These calculated values have been blurred a little, so none is exact.

Question: For cubic BAs (110)/cubic La₂O₃ (110), what is the conduction band lineup (film measured from the substrate) in approximate r2SCAN+rVV10 with HSE06 band edges? Answer: about -1.25 eV.
For a system consisting of a complex of a hydrogen interstitial defect and germanium at the yttrium position in cubic Y₂O₃, the approximate PBE0 (0/+2) transition level above the valence band is 3.2 eV.
At the approximate r2SCAN meta-GGA level, the lowest total energy found for defects 4.18 Å apart minus that of the nearest pair in the +3 charge state for Zr on Sc's site next to a vacancy of O in cubic Sc2O3 (Ia-3) is about -0.4 eV.
With approximate HSE06 hybrid DFT, the association energy for neutral defects (energy released on pairing) for a complex of niobium at the tungsten position and nitrogen at the selenium position in 2H-WSe₂ (P6₃/mmc) is 1.2 eV.
The approximate r2SCAN meta-GGA functional places the (+2/+3) triple donor level above the valence band for N on O's site next to N on O's site in rutile SnO2 (P42/mnm) at 0.45 eV.
For vacancy-assisted diffusion of substitutional sulfur on oxygen sites in wurtzite ZnO (q = +2), the migration energy in the (0 0 1) plane expected from approximate r2SCAN meta-GGA is about 1.6 eV.
With exchange and correlation described by approximate r2SCAN meta-GGA, the E_seg (relative to bulk Si₀.₅Ge₀.₅) for the copper interstitial defect at the interface formed by Si₀.₅Ge₀.₅ on the (111) face of silicon (0.65×10¹⁴ per cm²) (remark: another sort of site lies lower; the alloy is an ordered stand-in) is -0.3 eV.
The table lists the approximate HSE06 hybrid DFT E_seg (from bulk Si) for S in place of Ge or Si at the interface of Si0.5Ge0.5 on Si(111) (1.95×10¹⁴ per cm²) (remark: the alloy is an ordered stand-in) as about -0.1 eV.
